Surrogate-model predictions

Crystal  Symmetry  Case  Theory  Remark  Result
HfZrO4  Pc  P on O's site next to Zn on Hf's site, an ordered alloy  surrogate HSE06  shallow levels aren't counted  charge-state transition level (-1/-3) referenced to the VBM 3.2 eV
SrTiO3  I4/mcm  Al migration by the interstitial mechanism, tetragonal, charge +3  estimated r2SCAN  -  migration barrier 1.04 eV
zinc telluride (ZnTe)  -  Hᵢ migration, 1- charge state  ML-r2SCAN  -  migration barrier 0.93 eV
corundum alumina  R3̄c, #167  Teᵢ migration, 6+ charge state  surrogate HSE06  -  migration barrier 4.98 eV
sinoite (disilicon dinitride oxide)  -  Vac_N-Cu_Si  estimated HSE06  shallow levels aren't counted  charge-state transition level (-3/-4) referenced to the VBM 6.21 eV
gallium arsenide (GaAs)  -  diffusion of As-site I via As vacancies, 3+ charge state  ML-estimated r2SCAN  -  migration barrier 2.66 eV
2H-tungsten disulfide  P6₃/mmc, #194  Vac_W-Re_W  estimated HSE06  shallow levels aren't counted  charge-state transition level (-2/-3) referenced to the VBM 1.5 eV
rutile titanium dioxide  P4₂/mnm, #136  Te_O-As_Ti  ML-predicted HSE06  shallow levels aren't counted  charge-state transition level (+1/-1) referenced to the VBM 2.83 eV